Machine-learning estimates, not calculations

At the estimated r2SCAN+rVV10 level, P4/mmm MnPt(101) on P6/mmm MgB2(10-11) shows a W_sep of 3.1 J m-2.
At the estimated r2SCAN+rVV10 level, a body-centered cubic vanadium(110)/orthorhombic disilicon dinitride oxide (110) stack (remark: this method failed a lab check: work of separation) shows a W_sep of 2.9 J m-2.
At the estimated r2SCAN+rVV10 level, a monoclinic PbTi3O7(001)/tetragonal copper indium sulfide (101) stack shows a W_sep of 0.6 J m-2.
According to estimated r2SCAN+rVV10, a cubic ruthenium aluminide (110)/tetragonal Ba2HfS4(110) stack (remark: this method failed a lab check: work of separation) has a W_sep of 1.6 J m-2.
At the estimated r2SCAN+rVV10 level, a hexagonal iron monostannide (10-10)/titanium dioxide (101) (I41/amd) stack (remark: this method failed a lab check: work of separation) shows a W_sep of 0.6 J m-2.
At the estimated r2SCAN+rVV10 level, the scheelite-type calcium molybdate (001)/cerium(111) interface (remark: this method failed a lab check: a work of adhesion's change between two substrates) shows a W_sep of 2.2 J m-2.
At the estimated r2SCAN+rVV10 level, P4/mmm CoPt(100) on P-6m2 MoC(11-20) shows a W_sep of 3.9 J m-2.
According to estimated r2SCAN+rVV10, a cubic cobalt disilicide (111)/hexagonal beryllium(0001) stack has a W_sep of 3 J m-2.
At the estimated r2SCAN+rVV10 level, a rhombohedral HgIn(10-14)/α-Co2Si(101) stack shows a W_sep of 2.3 J m-2.
At the estimated r2SCAN+rVV10 level, an orthorhombic niobium monoboride (001)/orthorhombic FeAl6(100) stack shows a W_sep of 3.8 J m-2.
At the estimated r2SCAN+rVV10 level, a double perovskite tricalcium tungstate (010)/tetragonal CdZnTe2(100) [zincblende (110)] stack shows a W_sep of 0.5 J m-2.
According to estimated r2SCAN+rVV10, a tetragonal Ir3Si(001)/monoclinic Gd3BiO3(20-1) stack (remark: this method failed a lab check: work of separation) has a W_sep of 3.4 J m-2.